# Neural-network predictions (not simulated directly)

| Compound | Space group | Theory | Hole polaron mass [m_e] |
|---|---|---|---|
| cubic ordered In0.75Al0.25P | P-43m | ML-r2SCAN | 0.6 |
| Ra2Sc3AlIn8Se20 | Pmn21 | ML-r2SCAN | 2.1 |
| cubic CuBC4P4 | P-43m | ML-r2SCAN | 1.1 |
| monoclinic Ca4UTi2Tl3Se12 | Pm | ML-r2SCAN+rVV10 and r2SCAN | 1.7 |
| Ca3SnB2O10 | P4/nmm | ML-r2SCAN+U | 13 |
| orthorhombic calcium phosphide (Ca3P4) | Fdd2 | ML-r2SCAN+rVV10 and r2SCAN | 1.3 |
| orthorhombic ordered K0.5Na1.5O | Ibam | ML-r2SCAN | 15 |
| triclinic cesium potassium molybdenum oxide (CsKMo3O10) | P-1 | ML-r2SCAN | 18 |
| ZnBi2Te4 | R-3m | ML-r2SCAN+rVV10 and r2SCAN | 0.4 |
| tetragonal aluminum tungsten nitride (Al2WN4) | I-42d | ML-r2SCAN | 2.1 |
| orthorhombic calcium niobium nitride (Ca2NbN3) | Cmc2_1 | ML-r2SCAN | 6 |
| NaLiV2P2O11 | C2/m | ML-r2SCAN | 10 |
| trigonal strontium calcium niobium oxide (Sr3CaNb2O9) | P-3m1 | ML-r2SCAN | 6 |
| La3ONS2 | C2/m | ML-r2SCAN | 4 |
| tetragonal calcium gallium telluride (CaGa2Te4) | P4/nbm | ML-r2SCAN+rVV10 and r2SCAN | 0.6 |
| trigonal Hf2Al3Ag6S3F17 | P3m1 | ML-r2SCAN+rVV10 and r2SCAN | 11 |
| GaAg9Sn7Se6O14 | Fd-3m | ML-r2SCAN | 2.9 |
| Sr2Co6Mo3S9O12 | C2/c | ML-r2SCAN | 4 |
| tetragonal zinc beryllium selenide (Zn3BeSe4) | I-42m | ML-r2SCAN | 0.7 |
| cubic B4SbAs3 | P-43m | ML-r2SCAN+rVV10 and r2SCAN | 0.32 |
| orthorhombic calcium magnesium telluride (Ca2MgTe3) | Immm | ML-r2SCAN+rVV10 and r2SCAN | 0.7 |
| orthorhombic yttrium hafnium selenide (Y2HfSe5) | Pnma | ML-r2SCAN+rVV10 and r2SCAN | 0.5 |
| rhombohedral cesium yttrium oxide (CsYO2) | R-3m | ML-r2SCAN+rVV10 and r2SCAN | 5 |
| orthorhombic barium scandium selenide (Ba2Sc2Se5) | Pnna | ML-r2SCAN | 1.0 |